Crystal  Functional  Remark  Result
melt-quenched amorphous Ge–Se (42 at.% Ge and 58 at.% Se)  ML-HSE06  a learned potential made the glass  estimated gap without tail states 2.04 eV
melt-quenched amorphous Ge–Te–S (7 at.% Ge, 47 at.% Te and 46 at.% S)  ML-HSE06  a learned potential made the glass  estimated gap without tail states 1.57 eV
amorphous Ge33Si21Te41S5  ML-HSE06  a learned potential made the glass  estimated gap without tail states 1.47 eV
melt-quenched amorphous Ge-Ta-Ti-O-N (cation ratio Ge:Ta:Ti = 78:15:7, N/(N+O) = 0.22)  ML-HSE06  a learned potential made the glass  estimated gap with tail states 3.45 eV